Hf3Ga3C (Fd-3m), neutral V_Ga center, Ga-rich / ML-r2SCAN meta-GGA / defect formation energy 1.14 eV
Rb2ThO3 (C2/m) / ML-r2SCAN meta-GGA / predicted band gap 3.99 eV
melt-quenched amorphous Si23.7Sc11.8Sr5.3O36.7N22.5 / ML-r2SCAN meta-GGA (remark: a learned potential made the glass) / formation energy -2.45 eV/atom
Mn2Fe2O7 (Fd-3m) / ML-r2SCAN meta-GGA (remark: without LO-TO splitting) / top optical phonon 729 cm-1
MgSiO3 (P42/mnm) / ML-r2SCAN meta-GGA / electronic permittivity by r2SCAN 3.01
B4MnOSe6 (P63mc), neutral V_B center, B-rich / ML-r2SCAN meta-GGA / defect formation energy 1.61 eV
K4Y2Zn6AgRh2 (P4/mmm), (1 0 1) surface / ML-r2SCAN meta-GGA / work function 2.57 eV
AlP/Al0.375Ga0.625As on GaAs(001) / ML-HSE06 + spin-orbit coupling (remark: this method failed a lab check) / electron barrier from the first layer into the second 0.65 eV
trigonal Ta2C(01-11)/tetragonal CuAlSe2(110) contact / ML-r2SCAN+rVV10 with HSE06 band edges (remark: this method failed a lab check) / electron barrier 0.73 eV
Gd2O2Te (I4/mmm) / ML-r2SCAN+U (remark: without LO-TO splitting) / top optical phonon 492 cm-1
amorphous W87B13 oxynitride with 73% N / ML-r2SCAN+rVV10 (remark: a learned potential made the glass) / Young's modulus 133 GPa
Rb2InI3O12 (C2/m) / ML-r2SCAN meta-GGA / predicted band gap 2.38 eV